Surrogate-model predictions

| compound | functional | remark | work of separation [J m-2] |
|---|---|---|---|
| Fd-3m LaNi2(100) on Fm-3m Al(100) | estimated r2SCAN+rVV10 | - | 3.12 |
| P-43m Cu3TaSe4(110) on F-43m SiGe(110) | estimated r2SCAN+rVV10 | - | 1.04 |
| Ca2Al2O5(010)/SrO(100) stack | estimated r2SCAN+rVV10 | - | 1.06 |
| Sc2C(0001)/CaZn2As2(0001) stack | estimated r2SCAN+rVV10 | this method failed a lab check: work of separation | 2.08 |
| P63/mmc Pt2Si3(10-10) on R32 Ni3S2(10-11) | estimated r2SCAN+rVV10 | - | 1.63 |
| Fm-3m Au(110) on I41/a SrMoO4(101) | estimated r2SCAN+rVV10 | this method failed a lab check: work of separation | 0.55 |
| Ba2NF(01-12)/MgO(100) stack | estimated r2SCAN+rVV10 | - | 0.22 |
| Ni3Sn4(100)/TiTe2(0001) stack | estimated r2SCAN+rVV10 | - | 1.15 |